# ML estimates for possibly hypothetical materials (not calculations)

MgZrGeO5 [No. 2]; ML-r2SCAN; zero-point vibrational energy: 71.9 meV/atom
ZrIrAs [No. 189]; ML-r2SCAN; zero-point vibrational energy: 28.7 meV/atom
Hf4Zr9Cr3Si3Ge10 [No. 63]; ML-r2SCAN; zero-point vibrational energy: 34.5 meV/atom
LiInS2 (lithium thioindate) [No. 115]; ML-r2SCAN+rVV10; zero-point vibrational energy: 44.1 meV/atom
Cu3Sc2AlO6 [No. 193]; ML-r2SCAN+U; zero-point vibrational energy: 66.5 meV/atom
TaSbO4 [No. 9]; ML-r2SCAN+U; zero-point vibrational energy: 63.6 meV/atom
BaCo2Fe(PO4)3 [No. 74]; ML-r2SCAN+U; zero-point vibrational energy: 86 meV/atom
Mn2NiSn [No. 44]; ML-r2SCAN; zero-point vibrational energy: 28.5 meV/atom
LiEuSb4O12 [No. 15]; ML-r2SCAN; zero-point vibrational energy: 72.1 meV/atom
SnVSbO6 [No. 163]; ML-r2SCAN+U; zero-point vibrational energy: 73.4 meV/atom
HfTi2Ga2PbO11 [No. 12]; ML-r2SCAN; zero-point vibrational energy: 68.2 meV/atom
Ca3Mg2Ag2Sb4 [P-3m1]; ML-r2SCAN+rVV10; zero-point vibrational energy: 24.7 meV/atom